Machine-learning estimates, not calculations

Within ML-predicted HSE06, N at a site normally held by O adjacent to the Ga_Hf substitutional defect in hafnon, HfSiO4 is found to have a binding energy (positive if they attract) (between neutral defects) of 1.91 eV.

Substitutional W on the Ga site and substitutional Li on the Ga site on neighbouring sites in wurtzite GaN in P63mc was studied in ML-HSE06, where its neutral-state association energy equals 5.18 eV.

Within ML-HSE06, O on Ge's site next to interstitial H in diamond-cubic Ge in Fd-3m is found to have a binding energy (positive if they attract) (O_Ge(0) + H_i(-1) → O_Ge–H_i(-1)) of 1.9 eV.

F on Si's site next to F on Si's site in 3C-SiC in F-43m was studied in surrogate HSE06 (remark: shallow levels aren't counted), where its +2/0 level, VBM-referenced equals 1.3 eV.

In on the Al site next to an extra, interstitial N atom in wurtzite AlN was studied in surrogate HSE06 (remark: shallow levels aren't counted), where its depth of the +2/+1 level below the CBM equals 4.95 eV.

Cr(i) [+2] in Ga2O3 in C2/m (β-phase) was studied in ML-r2SCAN, where its kinetic barrier to long-range diffusion equals 0.71 eV.

A complex of C in place of one Ca atom and Hf at a Ca site in fluorite CaF2 was studied in ML-predicted HSE06, where its complex binding energy for total charge +5 equals -1.04 eV.

Within surrogate HSE06, a single Fe interstitial with a single Sn atom replacing Si as its nearest neighbour in silicon is found to have a pair binding energy for a Fermi level at the conduction band's bottom of -0.01 eV.

The nearest-neighbour pair of I at a site normally held by C and the O_C substitutional defect in diamond (C) was studied in ML-predicted HSE06, where its binding energy for E_F pinned at the valence band's top equals 1.25 eV.

Within surrogate HSE06, the 1NN complex of Mg at a site normally held by Hf with B at a site normally held by Hf in polar orthorhombic HfO2 (remark: shallow levels aren't counted) is found to have a ε(+1/0) − E_V of 0.81 eV.

Within estimated r2SCAN, He_i^0 in zinc-blende CdTe is found to have an energy barrier for diffusion (excluding formation) of 0.55 eV.

Substitutional Sc on the Co sublattice diffusing with a Co vacancy in hcp Co was studied in ML-predicted r2SCAN, where its migration enthalpy equals 1.1 eV.

Within ML-HSE06, the 1NN complex of one C atom in an interstitial position with substitutional Cl on the O site in cubic Y2O3 is found to have a binding energy of the +5 complex of -0.92 eV.

Cu on Al's site next to Si on Al's site in zinc-blende AlAs was studied in ML-estimated HSE06, where its equilibrium binding energy at the valence band's top equals 0.16 eV.

A complex of Sb on the In sublattice and an interstitial O atom at nearest-neighbour separation in cubic In2O3 was studied in ML-predicted HSE06, where its binding energy of the pair in charge state +2 equals 0.18 eV.

Within estimated HSE06, the Mg_Ga substitutional defect with Re substituting for Ga as its nearest neighbour in zinc-blende GaAs in F-43m (remark: shallow levels aren't counted) is found to have a thermodynamic charge transition level (+1/0) from the valence band of 0.49 eV.

Within surrogate r2SCAN, I on interstitial sites in charge state -1 in BN (hexagonal) is found to have a migration barrier of 0.27 eV.

Within ML-predicted r2SCAN, Mn on interstitial sites carrying total charge +3 in ZrO2 in P42/nmc (tetragonal) is found to have a kinetic barrier to long-range diffusion of 1.95 eV.

Migration of interstitial palladium in ZnSe in F-43m (zinc-blende, charge 0) was studied in ML-r2SCAN, where its energy barrier for diffusion (excluding formation) equals 0.47 eV.

A complex of Sb occupying one Si site and C occupying one N site at nearest-neighbour separation in beta-Si3N4 in P63/m was studied in ML-predicted HSE06 (remark: shallow levels aren't counted), where its transition level above valence band (0/-2) equals 4.43 eV.

Within estimated HSE06, an empty Al lattice site as a nearest neighbour of the Cu-on-Al substitution in α-Al2O3 in R-3c (remark: shallow levels aren't counted) is found to have a +3/+2 charge-state transition energy above the VBM of 0.06 eV.

Within estimated HSE06, substitutional Li on the Zr sublattice beside a B_Zr substitution in HfZrO4 in Pc (an ordered alloy) (remark: shallow levels aren't counted) is found to have a -2/-4 level, VBM-referenced of 2.05 eV.

The Be_Sn-V_Sn pair in charge state -6 in rutile SnO2 was studied in ML-estimated r2SCAN, where its migration barrier equals 1.89 eV.

Within ML-estimated HSE06, C on Mg's site next to P on Mg's site in rock-salt MgO (remark: shallow levels aren't counted) is found to have a transition level above valence band (+5/+3) of 1.89 eV.